According to ML-r2SCAN, a stack with a mixed oxide of radium (75%) and lanthanum (25%) between amorphous SiO2 and amorphous HfO2 (remark: a learned potential made the glass; this method failed a lab check; the HfO2 is largely crystalline) has a ΔV_th of -1.025 V.

At the ML-r2SCAN level, CeNa3S6Y2 (C2/m) shows an electron effective mass of 0.88 mₑ.